Machine-learning estimates

We ran ML-HSE06 on orthorhombic Mg3 O4 Sr1 in Cmc21 and found that its predicted band-gap energy is 4.8 eV.

We ran ML-HSE06 on rhombohedral Ca10 La1 S12 Sc1 in R-3 and found that its predicted band-gap energy is 0.0 eV.

We ran ML-HSE06 on rhombohedral Ag1 As2 S3 Te1 in R-3m and found that its predicted band-gap energy is 0.0 eV.

When orthorhombic Ag1 Cs1 Se3 Zr1 in Cmc21 is calculated with ML-HSE06, the predicted band-gap energy is 1.3 eV.